Learned estimates of DFT results for possibly hypothetical materials (not first-principles results):

Compound; Symmetry; Case; Method; Result
Ta5Rh; Pbca; -; ML-DFT (r2SCAN); shear elastic modulus 84 GPa
HfMnSb; Pnma; neutral Mn vacancy, Mn-rich; ML-DFT (r2SCAN); defect formation energy 0.24 eV